Output of a DFT surrogate for known or invented materials (not simulated directly):

ML-HSE06+SOC run on AlAs/Al0.5625Ga0.4375As0.375Sb0.625 on InP(001) (remark: this method failed a lab check) finished: hole barrier from the first layer into the second = -0.74 eV
ML-HSE06+SOC run on junction between AlP and AlAsP (P fraction 0.5) (substrate: AlAs0.375P0.625(110)) (remark: this method failed a lab check) finished: hole barrier from the first layer into the second = -0.27 eV
ML-HSE06+SOC run on junction between Ge and InAlP (In fraction 0.3125) (substrate: Si0.71875Ge0.28125(001)) (remark: this method failed a lab check) finished: hole barrier from the first layer into the second = 1.47 eV
ML-HSE06+SOC run on junction between InGaAs (In fraction 0.0625) and GaAsP (P fraction 0.125) (substrate: In0.5Ga0.5As(001)) (remark: this method failed a lab check) finished: hole barrier from the first layer into the second = 0.00 eV
ML-HSE06+SOC run on junction between Al0.6875Ga0.3125As0.875P0.125 and ZnSe (substrate: GaAs(001)) (remark: this method failed a lab check) finished: hole barrier from the first layer into the second = 0.57 eV
ML-HSE06+SOC run on junction between GaAsSb (Sb fraction 0.6875) and InAs (substrate: InP(001)) (remark: this method failed a lab check) finished: hole barrier from the first layer into the second = 0.42 eV
ML-HSE06+SOC run on junction between GaAsSb (Sb fraction 0.3125) and InAlAs (In fraction 0.8125) (substrate: In0.375Al0.625As(001)) (remark: this method failed a lab check) finished: hole barrier from the first layer into the second = 0.28 eV
ML-HSE06+SOC run on junction between ZnCdSe (Zn fraction 0.125) and Cd0.625Mg0.375S0.0625Se0.9375 (substrate: InP(001)) (remark: this method failed a lab check) finished: hole barrier from the first layer into the second = 0.31 eV
ML-HSE06+SOC run on junction between Ge and GaSb (substrate: InP(001)) (remark: this method failed a lab check) finished: hole barrier from the first layer into the second = -0.12 eV
ML-HSE06+SOC run on In0.3125Ga0.6875As0.625P0.375/In0.125Al0.125Ga0.75P on AlAs0.75P0.25(110) (remark: this method failed a lab check) finished: hole barrier from the first layer into the second = 0.44 eV
ML-HSE06+SOC run on In0.375Ga0.625N/GaN on Al0.6875Ga0.3125N(0001) (remark: this method failed a lab check) finished: hole barrier from the first layer into the second = 0.46 eV
ML-HSE06+SOC run on AlAs0.4375P0.0625Sb0.5/InP on InP0.625Sb0.375(001) (remark: this method failed a lab check) finished: hole barrier from the first layer into the second = 0.28 eV
ML-HSE06+SOC run on junction between AlGaSb (Al fraction 0.75) and AlGaSb (Al fraction 0.9375) (substrate: InAs0.625Sb0.375(001)) (remark: this method failed a lab check) finished: hole barrier from the first layer into the second = 0.10 eV
ML-HSE06+SOC run on ZnS0.6875Te0.3125/ZnSe on GaAs(001) (remark: this method failed a lab check) finished: hole barrier from the first layer into the second = 0.37 eV
ML-HSE06+SOC run on junction between AlGaSb (Al fraction 0.25) and InAlAs (In fraction 0.5) (substrate: GaP0.1875Sb0.8125(110)) (remark: this method failed a lab check) finished: hole barrier from the first layer into the second = 0.92 eV
ML-HSE06+SOC run on junction between In0.8125Ga0.1875As0.0625P0.9375 and GaAsP (P fraction 0.375) (substrate: InP(001)) (remark: this method failed a lab check) finished: hole barrier from the first layer into the second = -0.45 eV
ML-HSE06+SOC run on junction between MgTe and InSb (substrate: InAs(001)) (remark: this method failed a lab check) finished: hole barrier from the first layer into the second = -1.65 eV
ML-HSE06+SOC run on In0.375Al0.0625Ga0.5625As/CdS0.9375Te0.0625 on InP(001) (remark: this method failed a lab check) finished: hole barrier from the first layer into the second = 1.07 eV
ML-HSE06+SOC run on junction between CdSe and In0.0625Al0.625Ga0.3125As (substrate: Zn0.3125Mg0.6875Te(001)) (remark: this method failed a lab check) finished: hole barrier from the first layer into the second = -0.79 eV
ML-HSE06+SOC run on junction between InAlAs (In fraction 0.5) and InGaAs (In fraction 0.625) (substrate: In0.3125Ga0.6875As(110)) (remark: this method failed a lab check) finished: hole barrier from the first layer into the second = -0.33 eV
ML-HSE06+SOC run on junction between ZnCdS (Zn fraction 0.4375) and In0.0625Al0.75Ga0.1875As0.5P0.5 (substrate: GaAs(001)) (remark: this method failed a lab check) finished: hole barrier from the first layer into the second = -1.00 eV
ML-HSE06+SOC run on In0.4375Ga0.5625As/GaP on GaAs(001) (remark: this method failed a lab check) finished: hole barrier from the first layer into the second = 0.45 eV
ML-HSE06+SOC run on junction between InAlP (In fraction 0.625) and ZnSeTe (Te fraction 0.375) (substrate: AlP0.8125Sb0.1875(110)) (remark: this method failed a lab check) finished: hole barrier from the first layer into the second = -0.29 eV
ML-HSE06+SOC run on CdS0.0625Se0.9375/GaAs0.125Sb0.875 on Al0.8125Ga0.1875Sb(001) (remark: this method failed a lab check) finished: hole barrier from the first layer into the second = -1.40 eV
ML-HSE06+SOC run on junction between CdSe and InGaAs (In fraction 0.6875) (substrate: In0.25Al0.75Sb(001)) (remark: this method failed a lab check) finished: hole barrier from the first layer into the second = -0.87 eV
ML-HSE06+SOC run on junction between AlAs0.125P0.375Sb0.5 and In0.125Al0.875As0.0625Sb0.9375 (substrate: InP(110)) (remark: this method failed a lab check) finished: hole barrier from the first layer into the second = -0.67 eV
ML-HSE06+SOC run on junction between Al0.0625Ga0.9375As0.9375Sb0.0625 and InAlP (In fraction 0.6875) (substrate: AlP(001)) (remark: this method failed a lab check) finished: hole barrier from the first layer into the second = 0.68 eV
ML-HSE06+SOC run on junction between In0.0625Al0.5625Ga0.375As and InP (substrate: InP(001)) (remark: this method failed a lab check) finished: hole barrier from the first layer into the second = 0.31 eV
ML-HSE06+SOC run on junction between InAlN (In fraction 0.125) and GaN (substrate: Al0.1875Ga0.8125N(0001)) (remark: this method failed a lab check) finished: hole barrier from the first layer into the second = -0.47 eV
ML-HSE06+SOC run on junction between InAlP (In fraction 0.25) and Si0.46875Ge0.4375Sn0.09375 (substrate: GaAs0.5P0.5(110)) (remark: this method failed a lab check) finished: hole barrier from the first layer into the second = -1.37 eV
ML-HSE06+SOC run on In0.6875Ga0.3125As/Zn0.3125Cd0.1875Mg0.5Se on In0.375Ga0.625As(001) (remark: this method failed a lab check) finished: hole barrier from the first layer into the second = 1.38 eV
ML-HSE06+SOC run on junction between InGaAs (In fraction 0.5) and InAlP (In fraction 0.875) (substrate: GaAs0.6875Sb0.3125(001)) (remark: this method failed a lab check) finished: hole barrier from the first layer into the second = 0.55 eV